## I4/mmm Ba2PbO4(110) on P63mc GaN(11-20)
ML-r²SCAN+rVV10 with HSE06 band edges results
valence band step from GaN to Ba<sub>2</sub>PbO<sub>4</sub>: -0.91 eV

## I4/mcm TlInTe<sub>2</sub>(100) grown on Fm-3m AgBr(100)
ML-r²SCAN+rVV10 with HSE06 band edges results
valence band step from AgBr to TlInTe<sub>2</sub>: 0.15 eV